Properties predicted by machine learning for possibly hypothetical materials (not calculations)

When P-3m1 HfS2(0001) on Fm-3m ZrO2(110) is calculated with ML-r2SCAN+rVV10 with HSE06 band edges, the valence band step from ZrO2 to HfS2 is -0.4 eV. When F-43m BeS(110) on F-43m CdTe(111)B is calculated with ML-r2SCAN+rVV10 with HSE06 band edges, the valence band step from CdTe to BeS is -1.8 eV. We ran ML-r2SCAN+rVV10 with HSE06 band edges on Pm-3m KHgF3(110) on Cmce Ba2PdF6(100) and found that its valence band step from Ba2PdF6 to KHgF3 is 0.2 eV. We ran ML-r2SCAN+rVV10 with HSE06 band edges on Pnma P2O5(100) on Pm-3m BaZrO3(110) and found that its valence band step from BaZrO3 to P2O5 is -2.3 eV. We ran ML-r2SCAN+rVV10 with HSE06 band edges on the BaGeF6 (11-20)/Ge2ON2 (100) heterointerface and found that its valence band step from Ge2ON2 to BaGeF6 is -2.7 eV. We ran ML-r2SCAN+rVV10 with HSE06 band edges on Fm-3m CsF(110) on P-3m1 SnSe2(0001) and found that its valence band step from SnSe2 to CsF is -0.8 eV. When the B6P (01-12)/YF3 (111) heterointerface is calculated with ML-r2SCAN+rVV10 with HSE06 band edges, the valence band step from YF3 to B6P is 5.2 eV. We ran ML-r2SCAN+rVV10 with HSE06 band edges on the ScAl3C3 (10-10)/YOF (0001) heterointerface and found that its valence band step from YOF to ScAl3C3 is 4.4 eV. We ran ML-r2SCAN+rVV10 with HSE06 band edges on the Sm2O2Te (103)/Ba3As2O8 (0001) heterointerface (remark: 4f levels left out) and found that its valence band step from Ba3As2O8 to Sm2O2Te is 3.8 eV. We ran ML-r2SCAN+rVV10 with HSE06 band edges on Pnma CaZrO3(010) on Fdd2 Au2O3(110) and found that its valence band step from Au2O3 to CaZrO3 is -0.7 eV. We ran ML-r2SCAN+rVV10 with HSE06 band edges on the tetragonal BaTiO3 (110)/Zn2PN3 (100) heterointerface and found that its valence band step from Zn2PN3 to BaTiO3 is -1.9 eV. We ran ML-r2SCAN+rVV10 with HSE06 band edges on the ZnO (10-10)/NaF (100) heterointerface and found that its valence band step from NaF to ZnO is 3.2 eV.